Estimated by a model fitted to DFT

{"compound": "cubic LuRh2(100) on an orthorhombic ZrSi2(010) substrate", "method": "surrogate r2SCAN+rVV10", "work of separation (WoS) [J m-2]": 4.89}
{"compound": "hexagonal ZrNi3(10-11) on a cubic Al(111) substrate", "method": "surrogate r2SCAN+rVV10", "work of separation (WoS) [J m-2]": 4.48}